Estimated by a model fitted to DFT

estimated HSE06 gives an extra Cu atom between lattice sites directly beside one H atom in an interstitial position in 4H-SiC (remark: shallow levels aren't counted) a position of the +2/0 level above the VBM of 1.14 eV.